# Output of a DFT surrogate for materials that may not exist (not calculations)

| Crystal | Space group | Method | Estimated min. direct gap [eV] |
|---|---|---|---|
| CsMg$_{2}$Zn$_{2}$P$_{3}$ | No. 47 | ML-r²SCAN | 1.3 |
| ZnAgF$_{7}$ | No. 51 | ML-HSE06 | 2.3 |
| Ca$_{2}$FeAlO$_{5}$ | No. 26 | ML-HSE06 | 3.5 |
| ZnFe$_{2}$GeN$_{4}$ | No. 24 | ML-HSE06 | 2.6 |
| Li$_{2}$PbPuCl$_{8}$ | No. 2 | ML-r2SCAN+rVV10 | 0.9 |
| Pb$_{2}$Ca(SeO$_{3}$)$_{2}$F$_{2}$ | No. 14 | ML-HSE06 | 5.2 |
| KBeAmCl$_{6}$ | No. 11 | ML-r²SCAN | 0.6 |
| GeMo2O6 | P1 | ML-HSE06 | 1.2 |
| Sr$_{6}$Y$_{2}$Al$_{4}$O$_{15}$ | No. 13 | ML-HSE06 | 5.8 |
| KRbPuCl6 | P-31c | ML-r2SCAN+rVV10 | 1.3 |
| K$_{4}$Ca$_{2}$GeAs$_{4}$ | No. 9 | ML-HSE06 | 1.2 |
| Zn$_{2}$Ga$_{2}$O$_{5}$ | No. 4 | ML-r2SCANh | 3.0 |